| formula | symmetry | case | theory | remark | result |
|---|---|---|---|---|---|
| CoSi4Mo6 | Amm2, orthorhombic | (113) facet | ML-r2SCAN | - | surface energy 2.40 J/m² |
| Mg2Ni7P4 | R-3m, rhombohedral | - | ML-r2SCAN | - | plasma frequency 3.10 eV |
| P21/m ZrSe3(001) on Fd-3m Si(111), fit 2 | - | - | ML-r²SCAN+rVV10 with HSE06 band edges | - | valence offset (film less substrate) -0.05 eV |
| Np3U2Te5 | Cc, monoclinic | - | ML-PBEsol | - | resistivity at 300 K 143 μΩ cm |
| Sc3Cu3SiBi6S17 | Cmc21, orthorhombic | - | ML-r2SCAN | - | electronic permittivity 9.8 |
| Mo | - | Mn in dilute solid solution | ML-r2SCAN | - | heat of solution from its element 0.24 eV |
| MgMn2(As2O7)2 | P1, triclinic | - | ML-HSE06 | - | estimated band gap 3.05 eV |
| Al (001) on Al-ended Ti2AlN (0001) | - | - | ML-r²SCAN+rVV10 | this method failed a lab check | work of separation 2.26 J/m² |
| NaTl-type LiGa (111)/orthorhombic SiSe2 (100) stack | - | - | ML-r²SCAN+rVV10 with HSE06 band edges | this method failed a lab check | electron barrier 0.19 eV |
| BaZrNSeF | Amm2, orthorhombic | - | ML-HSE06 | - | estimated band gap 2.08 eV |
| melt-quenched amorphous Ga15As21Te64 (at.%) | - | - | ML-r2SCAN | a learned potential made the glass | static dielectric constant 24.1 |
| Pnma BaH2(011) on Cmce P(010) | - | - | ML-r²SCAN+rVV10 with HSE06 band edges | - | valence offset (film less substrate) -1.27 eV |